{"compound": "Ba5Si2W2O13", "space_group": "Cmcm, no. 63", "method": "ML-HSE06", "predicted VBM–CBM gap [eV]": 1.3}
{"compound": "Mn2Sn(PO4)3", "space_group": "R-3c, no. 167", "method": "ML-r²SCAN+U", "rigidity modulus [GPa]": 52}
{"compound": "ScAl3N8O24F4", "space_group": "P4bm, no. 100", "method": "ML-r²SCAN+rVV10", "predicted VBM–CBM gap [eV]": 3.6}
{"compound": "La21Al3CdSb2P24", "space_group": "P1, no. 1", "system": "at T = 300 K", "method": "ML-r²SCAN", "lattice thermal conductivity κ_pure of isotopically pure material [W/(m·K)]": 2.3}
{"compound": "Zn2BeTe2S", "space_group": "Cmc21, no. 36", "method": "ML-DD-RSH-CAM with spin-orbit coupling", "predicted VBM–CBM gap [eV]": 3.1}
{"compound": "cubic PbS (100)/tetragonal Ga2AsP (001) [zincblende (100)] heterointerface", "method": "ML-r²SCAN+rVV10 with HSE06 band edges", "valence-band edge of the film above that of the substrate [eV]": -0.2}
{"compound": "Si5C4", "space_group": "P-4m2", "method": "ML-r²SCAN+rVV10", "rigidity modulus [GPa]": 169}
{"compound": "hexagonal C (0001)/orthorhombic GeS (100), lattice match 2", "method": "ML-r²SCAN+rVV10 with HSE06 band edges", "remark": "this method failed a lab check", "Schottky barrier Φn [eV]": 1.0}
{"compound": "Fe-Ni-Rh compound FeNi6Rh2", "space_group": "C2/m, no. 12", "system": "(31-1) surface", "method": "ML-r²SCAN", "surface energy per unit area [J/m2]": 2.2}
{"compound": "Ni2Mg2H", "space_group": "R-3m", "system": "(0001) surface", "method": "ML-r²SCAN", "vacuum work function [eV]": 3.7}
{"compound": "In0.625Al0.375As0.5625Sb0.4375/In0.5Al0.3125Ga0.1875As on GaAs(001)", "method": "ML-HSE06 + SOC", "remark": "this method failed a lab check", "valence-band edge of the first layer above that of the second layer [eV]": 0.7}
{"compound": "cubic CsH (100)/cubic Ag2O (100) heterointerface", "method": "ML-r²SCAN+rVV10 with HSE06 band edges", "valence-band edge of the film above that of the substrate [eV]": -0.4}